Estimated by a model fitted to DFT

Formula; Case; Method; Remark; Result
monoclinic HfO2; Fe interstitial in charge state 0; ML-estimated r2SCAN; -; migration energy 2.28 eV
4H-SiC; Sn at a Si site paired with a V_Si vacancy; ML-HSE06; shallow levels aren't counted; CBM-referenced depth of ε(-1/-2) 0.83 eV